Estimates from a network trained on simulations for real and hypothetical materials (not first-principles results)

| compound | space group | system | theory | remark | result |
|---|---|---|---|---|---|
| BiNiOTe | P4/nmm | Ni migration by the interstitial mechanism, charge: 1, path: the easiest | ML-r2SCAN on a learned potential's paths | - | migration energy 0.45 eV |
| a-Zr₅₉Co₃₆Ti₅ | - | - | ML-r²SCAN | a learned potential made the glass | density ρ 7.16 g cm⁻³ |
| SbCu | Pnma, orthorhombic | - | ML-r²SCAN | - | ρ(300 K) 24.9 μΩ cm |
| Ti₅Ru₅Sb | P3m1, trigonal | - | ML-r2SCAN+rVV10 | - | E_form -0.65 eV/atom |
| PdIn₂Ta₃ | P6₃/mmc, hexagonal | - | ML-r²SCAN | - | free-carrier plasma frequency 3.59 eV |
| 2L-CdAsSe | - | - | ML-r2SCAN+rVV10 | this method failed a lab check | W_sep 0.311 J/m2 |
| a-SiO₂/YO_x/a-HfO₂ (10.9×10¹⁴ Y atoms/cm² in the interlayer) | - | - | ML-r²SCAN | a learned potential made the glass; this method failed a lab check; the HfO2 is largely crystalline | threshold-voltage change (ΔV_TH) -0.389 V |
| non-crystalline Si₈Sb₈Se₇₈S₆ | - | - | an ML model of a learned potential | - | density ρ 3.99 g cm⁻³ |
| TiRu–a-SiO₂ interface | - | - | ML-r²SCAN | a learned potential made the glass | work per unit area to separate the interface without relaxation 2.25 J/m2 |
| PbGe | Fm3̄m, cubic | (100) facet | ML-r2SCAN+rVV10 | - | γ_surf 0.49 J/m2 |
| non-crystalline 58.9Al₂O₃·28P₂O₅·13.1ZrO₂ | - | - | ML-r2SCAN+rVV10 | a learned potential made the glass | ΔE_form -3.00 eV/atom |
| Be2Ge2SbAs3 | C2 | Be vacancy | ML-r2SCAN with HSE06 band edges | further charges may be stable | (0/1-) acceptor level above the valence band 0.12 eV |
| Nb₉AlGa₂C₃ | Cmcm, orthorhombic | - | ML-r²SCAN | - | modulus of rigidity (G) 99 GPa |
| non-crystalline 49.1Nb₂O₅·39.6Bi₂O₃·11.3HfO₂ | - | - | ML-r2SCAN+rVV10 | a learned potential made the glass | ΔE_form -2.41 eV/atom |
| SrSnO₃/LaAl₀.₂₅Sc₀.₇₅O₃ heterostructure (substrate: BaZrO₃(001)) | - | - | an ML model of a dielectric-dependent hybrid + SOC | this method failed a lab check | ΔE_v (SrSnO₃ relative to LaAl₀.₂₅Sc₀.₇₅O₃) -0.52 eV |
| SmHgW₂O₈ | P1̄, triclinic | (011) facet | ML-r²SCAN | - | γ_surf 0.44 J/m2 |